These calculated values have been blurred a little, so none is exact

monoclinic HfO2, Ba on Hf's site next to Sr on Hf's site | approximate HSE06 | transition level above valence band (-2/-4) 1.87 eV